Estimated by a model fitted to DFT

bixbyite Sc2O3, F at a site normally held by O and Ge occupying one Sc site on neighbouring sites; ML-HSE06 (remark: shallow levels aren't counted); ε(0/-2) measured down from the conduction band edge 0.58 eV
rhombohedral LaAlO3, Cl on O's site next to Ga on La's site; ML-predicted HSE06 (remark: shallow levels aren't counted); +1/-1 level below the conduction band minimum 0.87 eV